| Crystal | Symmetry | Method | Surface energy σ [J/m2] |
|---|---|---|---|
| SO (010) | P2 | ML-r2SCAN+rVV10 | 0.2 |